Machine-learning estimates, not calculations

alpha-Al2O3 [R-3c], Mo_Al-Ti_Al complex by surrogate HSE06 (remark: shallow levels aren't counted) => transition level above valence band (-1/-2) 6.71 eV